ML estimates for possibly hypothetical materials.

SrCa5Ge2P4 (P-1) was studied in ML-HSEsol, where its electronic permittivity equals 9.